Machine-learning estimates, not calculations

Crystal  Theory  Remark  Separation work [J/m2]
1T-PtTe₂(0001)/cubic FeNi₃(100) stack  estimated r2SCAN+rVV10  -  2.11
orthorhombic YSi(010)/hexagonal AlB₂(0001) stack  estimated r2SCAN+rVV10  -  2.66
tetragonal Hf₃Ge₂(110)/cubic BeSe(110) stack  estimated r2SCAN+rVV10  this method failed a lab check: work of separation  1.93
tetragonal Ta₂B(101)/CsCl-type VTc(100) stack  estimated r2SCAN+rVV10  -  6.02
cubic Cu₃Au(100)/MAX-phase Ti₂GaN(0001) stack  estimated r2SCAN+rVV10  -  4.56
face-centered cubic Rh(100)/tetragonal Nb₃Si₂(100) stack  estimated r2SCAN+rVV10  -  5.52
hexagonal NbSe₂(0001)/orthorhombic Ni₂Si(001) stack  estimated r2SCAN+rVV10  -  1.38
fcc Cu(100)/C49 HfGe₂(021) stack  estimated r2SCAN+rVV10  -  2.54
tetragonal Sn(101)/bct In(001) stack  estimated r2SCAN+rVV10  -  0.97
P6/mmm FeSn(20-21) on R-3m MgB9N(01-15)  estimated r2SCAN+rVV10  this method failed a lab check: work of separation  2.62
tetragonal NbPd₃(001)/cubic Yb(110) stack  estimated r2SCAN+rVV10  -  2.56
Pnma CaZrO3(001) on Pnma PrScO3(100)  estimated r2SCAN+rVV10  -  2.76
cubic LaNi₂(100)/tetragonal NiSi₃P₄(100) stack  estimated r2SCAN+rVV10  this method failed a lab check: work of separation  3.32
hexagonal GaN(101̄0)/rhombohedral SrUO₄(011̄2) stack  estimated r2SCAN+rVV10  -  1.1
rhombohedral AgInO₂(011̄2)/trirutile-type Bi₂MgO₆(110) stack  estimated r2SCAN+rVV10  -  1.68
cubic MgPd(100)/defect chalcopyrite ZnIn₂Se₄(001) stack  estimated r2SCAN+rVV10  this method failed a lab check: work of separation  1.68
C2/m Hf2Te(001) on Pnma TlF3(010)  estimated r2SCAN+rVV10  this method failed a lab check: work of separation  4.46
Pm-3m SmRh(100) on Pnnm OsAs2(101)  estimated r2SCAN+rVV10  this method failed a lab check: work of separation  3.35
cubic NiAl(111)/CsCl-type ErMg(111) stack  estimated r2SCAN+rVV10  -  3.42
P4/nmm BaHCl(001) on P63/mmc Zr2N2S(0001)  estimated r2SCAN+rVV10  -  0.38
hexagonal Be(101̄0)/orthorhombic Ir₂Si(100) stack  estimated r2SCAN+rVV10  -  5
tetragonal Ti₄O₅(101)/tetragonal Nb₅Se₄(100) stack  estimated r2SCAN+rVV10  -  1.47
Cu3Au-type VIr₃(110)/cubic YMg(110) stack  estimated r2SCAN+rVV10  -  4.63
hexagonal Hf(0001)/orthorhombic AuSn₄(001) stack  estimated r2SCAN+rVV10  -  2.83
Cmcm NiB(111) on Fd-3m C(100)  estimated r2SCAN+rVV10  this method failed a lab check: work of separation  3.18
cubic InP(110)/half-Heusler NbFeSb(110) stack  estimated r2SCAN+rVV10  -  2.5
β-TeO₃(011̄2)/orthorhombic inverse perovskite Sr₃SiO(010) stack  estimated r2SCAN+rVV10  -  5.09
tetragonal TiGa₃(001)/fluorite-type DyH₂(111) stack  estimated r2SCAN+rVV10  -  1.95
HfO₂(010) [Pbca]/orthorhombic CdP₂(100) stack  estimated r2SCAN+rVV10  -  1.09
orthorhombic YGe₃(001)/cubic NiMnSb(111) stack  estimated r2SCAN+rVV10  -  2.65
cubic HfRu(110)/orthorhombic SrHfO₃(001) stack  estimated r2SCAN+rVV10  this method failed a lab check: work of separation  2.43
L12 VRh₃(110)/body-centered cubic Ra(100) stack  estimated r2SCAN+rVV10  -  2.54